Estimated by a model fitted to DFT

[ML-estimated HSE06] ferroelectric orthorhombic hafnium oxide, complex of Na at an interstitial site and Hf-site B (Na(i)–B(Hf)) (remark: shallow levels aren't counted): (+/0) CTL above the VBM = 0.91 eV
[ML-predicted HSE06] θ-Al2O3 (C2/m), Se on O's site next to interstitial Mn (remark: shallow levels aren't counted): (2+/+) CTL above the VBM = 2.8 eV
[ML-estimated r²SCAN] aluminum nitride (P6_3mc, no. 186), Al-vacancy-assisted migration of Al-site Ag, wurtzite, net charge -5: migration barrier = 2.3 eV
[surrogate HSE06] silicon carbide (P6_3mc, no. 186), Si-vacancy-assisted migration of Si-site W, 4H, singly positive: migration barrier = 5.75 eV